Estimates, from a fitted model

ML-estimated lattice parameter a [Å]
SbW7 (I4/mmm) is 6.79
Ti-V-Fe compound TiV0.9Fe0.1 (Im-3m) is 3.254
Nd3Mo(ClO2)3 (P6_3/m) is 9.37
Gd-Ga-Os compound GdGa3Os (Pm-3m) is 5.875
Ge2P (I4/mmm) is 3.901
Na2Ba3Al2Cl14 (sodium barium aluminum chloride) (I2_13) is 9.80
CrAs0.28Sb0.72 (P6_3/mmc) is 4.091
Li2GeS3O8 (P6_3mc) is 7.71
GaAs0.92S0.08 (F-43m) is 6.34
La0.43Y0.57H3 (lanthanum yttrium hydride) (Fm-3m) is 5.992
Ta5P0.4As3.6 (I4/m) is 10.30
Nd-Mg-In compound NdMgIn2 (I4_1/amd) is 5.754
Dy-Hg-Pd compound DyHg11Pd (I4/mmm) is 9.92
Mg-Al-Ir compound MgAl2Ir2 (P4/nmm) is 4.327
Ta2In0.75Bi0.25C (tantalum indium bismuth carbide) (P6_3/mmc) is 3.368
TlYbS2 (thallium ytterbium sulfide) (Fd-3m) is 4.362
Na6Se2ClO8F (Fm-3m) is 8.90
Sm-In-Ni compound SmInNi2 (Fm-3m) is 6.45
SmCoNO (P4/nmm) is 3.642
Dy3Co3Ga2Ge (P-62m) is 6.75
Tb-Ru-Pb compound Tb26Ru8Pb9 (P4/mbm) is 9.87
Ti2Sb (titanium antimonide) (P-62m) is 5.240
Cd2TiO4 (cadmium titanium oxide) (Fd-3m) is 8.92
Ba2Ti2Fe2Bi4O (I4/mmm) is 4.563
Mg5Ge16Cu10 (F-43m) is 7.69
AlCr3N (Pm-3m) is 3.681
Sm-Cu-Ag compound Sm2CuAg2 (P4/mbm) is 7.67
CoLiNbO4 (cobalt lithium niobium oxide) (P4_322) is 6.011
Ca3PrFe4O12 (Im-3) is 7.14
CeYSi (cerium yttrium silicide) (I4/mmm) is 4.304
Li3AuSb2 (lithium gold antimonide) (P-3m1) is 4.651
SrNd2CoSe5 (I4/mcm) is 8.42